Compound; Functional; Remark; Conduction band discontinuity (Nb0.9Ge0.1O2.45 relative to MoS2) [eV]
Nb0.9Ge0.1O2.45 in contact with 1L MoS2; ML-r2SCAN with hybrid band edges; "a learned potential made the glass; this method failed a lab check"; 0.40